Predictions of a model fitted to DFT for materials that may not exist (not simulated directly).

| Crystal | Space group | Case | Method | Remark | Result |
|---|---|---|---|---|---|
| ZrO2 | Pca21, #29 | Ir interstitial (Ir_i) | an ML model of the study of a defect (r2SCAN, against HSE06's band edges) | further charges may be stable | ΔHf of the defect at EF = E_VBM + Eg/2 in its most favorable growth limit 5.1 eV |
| interface between Ni3Bi and a-ZrO2, interfacial oxygen 7 nm⁻² | - | - | ML-r²SCAN | a learned potential made the glass | unrelaxed Wad 1.9 J m-2 |